These calculated values have been blurred a little, so none is exact.

Turning to Al on C's site next to Mg on C's site in C (Fd-3m), the approximate HSE06 binding energy (positive if they attract) (between neutral defects) amounts to about 4.2 eV.
In the case of C on O's site next to Ta on Zr's site in monoclinic ZrO2 (P21/c), the binding energy (positive if they attract) (between neutral defects) from approximate HSE06 is about 2.60 eV.
Checked the approximate HSE06 binding energy (positive if they attract) (between neutral defects) for a beryllium divacancy (V_Be–V_Be) in wurtzite BeO (remark: v_Be–v_Be can rearrange into a lower defect) and got 1.42 eV.
The binding energy (positive if they attract) (between neutral defects) that approximate HSE06 assigns to the Mg–H complex (Mg_Hf–H_i) in monoclinic ordered Hf0.5Zr0.5O2 (Pc, #7, chemically ordered alloy) (remark: the host may rearrange around Mg_Hf(0)) is about 5.0 eV.
Modelling the Pt–Zn complex (Pt_Si–Zn_Si) in Si with approximate HSE06, one finds that the binding energy (positive if they attract) (between neutral defects) is about 1.97 eV.
What does approximate HSE06 give for the binding energy (positive if they attract) (between neutral defects) of the F–Zn complex (F_N–Zn_Ga) in GaN? 4.1 eV.
We consider the N–Sb complex (N_O–Sb_Sn) in rutile SnO2 (P42/mnm, #136), for which the approximate HSE06 binding energy (positive if they attract) (between neutral defects) is 1.5 eV.
